Machine-learning estimates, not calculations

crystal  method  remark  work of separation [J/m²]
Te2O5(10-1)/PtF4(010)  ML-predicted r²SCAN+rVV10  -  0.66
TiAlN2(001) [rock salt (100)]/CaSb2O6(10-11)  ML-predicted r²SCAN+rVV10  this method failed a lab check: work of separation  2.76